Rough figures, taken from calculations and perturbed at random

The H interstitial paired with substitutional Te on the As site in CuAu-I ordered InGaAs2 (ordered alloy phase) was studied in approximate DFT-HSE06 (remark: the host may rearrange around Te_As–H_i(0)), where its E_bind (positive means attraction) for Fermi energy at the conduction band edge equals 0.13 eV.
Within approximate DFT-HSE06, As on Ga's site next to Be on Ga's site in zinc-blende GaAs (F-43m) is found to have an E_bind (positive means attraction) for Fermi energy at the conduction band edge of 0.12 eV.
Within approximate DFT-HSE06, substitutional Si on the In site paired with substitutional Be on the In site in indium phosphide (InP) is found to have an E_bind (positive means attraction) for Fermi energy at the conduction band edge of 0.72 eV.
Substitutional In on the Ga site paired with substitutional C on the O site in beta-gallium oxide (#12) was studied in approximate DFT-HSE06 (remark: the host may rearrange around C_O–In_Ga(+2); the host may rearrange around C_O(+2)), where its E_bind (positive means attraction) for (C_O-In_Ga)^+2 formed from C_O^+2 + In_Ga^0 equals -0.25 eV.
Within approximate DFT-HSE06, Sn on a lattice site paired with Sb on a lattice site in silicon (Si) is found to have an E_bind (positive means attraction) for (Sb_Si-Sn_Si)^+1 formed from Sb_Si^+1 + Sn_Si^0 of -0.15 eV.
Within approximate DFT-HSE06, a missing C atom paired with substitutional O on the C site in 4H-silicon carbide (#186) is found to have an E_bind (positive means attraction) for (O_C-v_C)^0 formed from O_C^0 + v_C^0 of 2.76 eV.
Within approximate DFT-HSE06, a missing Si atom paired with substitutional F on the O site in zircon-type ZrSiO4 (remark: F_O–v_Si can rearrange into a lower defect; v_Si can rearrange into a lower defect) is found to have an E_bind (positive means attraction) for Fermi energy at mid-gap of 3.5 eV.
A missing N atom paired with substitutional Ge on the Si site in beta-silicon nitride (#176) was studied in approximate DFT-HSE06, where its E_bind (positive means attraction) for neutral pair from neutral constituents equals 1.18 eV.
Within approximate DFT-HSE06, Sn on a lattice site paired with Ge on a lattice site in cubic diamond (carbon) (remark: Ge_C–Sn_C(+1) may not be converged) is found to have an E_bind (positive means attraction) for (Ge_C-Sn_C)^+1 formed from Ge_C^0 + Sn_C^0 + h⁺ of -2.24 eV.
Within approximate DFT-HSE06, substitutional Ga on the Ge site paired with substitutional Al on the Ge site in rutile germanium dioxide is found to have an E_bind (positive means attraction) for neutral pair from neutral constituents of 0.35 eV.
Within approximate DFT-HSE06, the Be interstitial paired with substitutional Mn on the Ga site in gallium nitride (GaN) is found to have an E_bind (positive means attraction) for neutral pair from neutral constituents of 2.77 eV.
Within approximate DFT-HSE06, substitutional Ge on the Zr site paired with substitutional C on the O site in monoclinic zirconia (#14) (remark: the host may rearrange around C_O(+4)) is found to have an E_bind (positive means attraction) for (C_O-Ge_Zr)^+4 formed from C_O^+4 + Ge_Zr^0 of 2.35 eV.